Estimated by a model fitted to DFT

When CuTe(001) on a fcc Co(110) substrate is calculated with ML-estimated r²SCAN+rVV10, the work of separation is 1.54 J m-2.

When NiS(11-20) on a Tb2O2Te(101) substrate is calculated with ML-estimated r²SCAN+rVV10 (remark: this method failed a lab check: work of separation), the work of separation is 1.09 J m-2.

We ran ML-estimated r²SCAN+rVV10 on Ag(100) on a ScAl3(111) substrate and found that its work of separation is 2.23 J m-2.

We ran ML-estimated r²SCAN+rVV10 on Ru(10-10) on a CoGa3(111) substrate and found that its work of separation is 3.85 J m-2.

When P4/nmm HfSiS(001) on Fm-3m TiC(100) is calculated with ML-estimated r²SCAN+rVV10, the work of separation is 0.43 J m-2.

When FeSi(100) on a NaF(100) substrate is calculated with ML-estimated r²SCAN+rVV10, the work of separation is 0.72 J m-2.

We ran ML-estimated r²SCAN+rVV10 on monoclinic HfZrO4(001) [ferroelectric hafnia (100)] on a BaSe(100) substrate and found that its work of separation is 0.69 J m-2.

We ran ML-estimated r²SCAN+rVV10 on P63/mmc Hf3Al3C5(0001) on Pm-3m AuZn(111) and found that its work of separation is 2.61 J m-2.

We ran ML-estimated r²SCAN+rVV10 on an In(101) coating on ZnTiO3(0001) (ilmenite structure) (remark: this method failed a lab check: a work of adhesion's change between two substrates) and found that its work of separation is 0.75 J m-2.

We ran ML-estimated r²SCAN+rVV10 on Ca(110) on a K3As(0001) substrate (remark: this method failed a lab check: work of separation) and found that its work of separation is 0.62 J m-2.

When monoclinic MoO2(010) on a Bi2MoO6(120) substrate is calculated with ML-estimated r²SCAN+rVV10 (remark: this method failed a lab check: work of separation), the work of separation is 1.71 J m-2.

When Ta4N5(100) on a Nb2Se(001) substrate is calculated with ML-estimated r²SCAN+rVV10, the work of separation is 1.73 J m-2.

We ran ML-estimated r²SCAN+rVV10 on an Al3Sc(111) coating on MgO(001) (rock salt structure) (remark: this method failed a lab check: a work of adhesion's change between two substrates) and found that its work of separation is 0.67 J m-2.

We ran ML-estimated r²SCAN+rVV10 on NbIr(100) on a PtGe(001) substrate and found that its work of separation is 3.67 J m-2.

We ran ML-estimated r²SCAN+rVV10 on PtSe2(0001) on a BaPdS2(110) substrate (remark: this method failed a lab check: work of separation) and found that its work of separation is 0.43 J m-2.

When Fm-3m Rh(110) on I41/amd WB(001) is calculated with ML-estimated r²SCAN+rVV10, the work of separation is 4.76 J m-2.